1. tetragonal SnHf3NbSb3(001) surface (#141): ML-r2SCAN+rVV10 surface formation energy 0.84 J m⁻²